## La7Th2Te3As6 in P-3
ML-r²SCAN+rVV10 results
predicted band-gap energy: 0.00 eV

## Rb4Al2TaNbO10 in P21
ML-r2SCAN meta-GGA results
predicted band-gap energy: 3.94 eV

## MgNi6In6 in Immm
ML-r2SCAN meta-GGA results
predicted band-gap energy: 0.00 eV

## NaNiHP2O7 in P-1
ML-r²SCAN+U results
predicted band-gap energy: 4.55 eV